# Surrogate-model predictions for possibly hypothetical materials (not first-principles results)

We ran ML-DFT (r2SCAN) on Ti4Co15Ir15Rh4 (space group C2) and found that its imaginary part of the interband dielectric function at 3 eV is 24. We ran ML-DFT (r2SCAN) on Ca2Hf3B4Ir7Rh4 (space group Cm) and found that its imaginary part of the interband dielectric function at 3 eV is 17. When V8Pt (space group Fmmm) is calculated with ML-DFT (r2SCAN), the imaginary part of the interband dielectric function at 3 eV is 23. When TiIrCaSn (space group P4mm) is calculated with ML-DFT (r2SCAN), the imaginary part of the interband dielectric function at 3 eV is 15. We ran ML-r2SCAN+rVV10 on SnCa2LaTe4 (space group P2/m) and found that its imaginary part of the interband dielectric function at 3 eV is 8. We ran ML-DFT (r2SCAN) on Ti6Zn4IrW4N6 (space group P-31m) and found that its imaginary part of the interband dielectric function at 3 eV is 15. We ran ML-DFT (r2SCAN) on Ta3B4 (space group P63mc) and found that its imaginary part of the interband dielectric function at 3 eV is 14. We ran ML-DFT (r2SCAN) on ordered HfZr7Ta0.5Nb0.5 (space group P4mm) and found that its imaginary part of the interband dielectric function at 3 eV is 15. We ran ML-DFT (r2SCAN) on YIr2Ga2 (space group P4/nmm) and found that its imaginary part of the interband dielectric function at 3 eV is 13. When Ti6MnCo5 (space group Immm) is calculated with ML-DFT (r2SCAN), the imaginary part of the interband dielectric function at 3 eV is 28. We ran ML-DFT (r2SCAN) on LaRuPtSc2 (space group P1) and found that its imaginary part of the interband dielectric function at 3 eV is 15. We ran ML-DFT (r2SCAN) on Ag2OF (space group Cmcm) and found that its imaginary part of the interband dielectric function at 3 eV is 3.7. We ran ML-DFT (r2SCAN) on LaMg9Ag2 (space group P3) and found that its imaginary part of the interband dielectric function at 3 eV is 6.8. When Mg6V9In2Ga7 (space group P3m1) is calculated with ML-DFT (r2SCAN), the imaginary part of the interband dielectric function at 3 eV is 18. We ran ML-DFT (r2SCAN) on Mg2Zn5Ga3 (space group Ibam) and found that its imaginary part of the interband dielectric function at 3 eV is 17. We ran ML-DFT (r2SCAN) on SrAl5P2 (space group Immm) and found that its imaginary part of the interband dielectric function at 3 eV is 18. We ran ML-DFT (r2SCAN) on ordered LuSb0.25As1.75P3 (space group P21/m) and found that its imaginary part of the interband dielectric function at 3 eV is 16. We ran ML-DFT (r2SCAN) on Sc5Rh4In (space group P4/mmm) and found that its imaginary part of the interband dielectric function at 3 eV is 9. When VP5B2 (space group R-3m) is calculated with ML-DFT (r2SCAN), the imaginary part of the interband dielectric function at 3 eV is 16. When Zn2NbSi (space group Fm-3m) is calculated with ML-DFT (r2SCAN), the imaginary part of the interband dielectric function at 3 eV is 17. We ran ML-DFT (r2SCAN) on La6MnSn24Pd2 (space group C2) and found that its imaginary part of the interband dielectric function at 3 eV is 16. When PtGa5 (space group I4/mcm) is calculated with ML-DFT (r2SCAN), the imaginary part of the interband dielectric function at 3 eV is 23. We ran ML-DFT (r2SCAN) on Mg4Ti3NbNi4 (space group P63/mmc) and found that its imaginary part of the interband dielectric function at 3 eV is 16. When TmNiGa (space group Pnma) is calculated with ML-DFT (r2SCAN), the imaginary part of the interband dielectric function at 3 eV is 11. We ran ML-r2SCAN+rVV10 on ZrNbMoS5 (space group P3) and found that its imaginary part of the interband dielectric function at 3 eV is 10. When LaScPt2Si2 (space group P-3m1) is calculated with ML-DFT (r2SCAN), the imaginary part of the interband dielectric function at 3 eV is 12. When Sr4Mn6Ga3Ir26Rh (space group R3m) is calculated with ML-DFT (r2SCAN), the imaginary part of the interband dielectric function at 3 eV is 17. When LaPtAs (space group P-6m2) is calculated with ML-DFT (r2SCAN), the imaginary part of the interband dielectric function at 3 eV is 12. We ran ML-DFT (r2SCAN) on Y8Cr3Bi4Te (space group R-3m) and found that its imaginary part of the interband dielectric function at 3 eV is 13. When Cu2GeO3 (space group Imm2) is calculated with ML-DFT (r2SCAN), the imaginary part of the interband dielectric function at 3 eV is 2.0. When LaRhGeSi2 (space group I4mm) is calculated with ML-DFT (r2SCAN), the imaginary part of the interband dielectric function at 3 eV is 16. When AuPtAl2 (space group F-43m) is calculated with ML-DFT (r2SCAN), the imaginary part of the interband dielectric function at 3 eV is 12.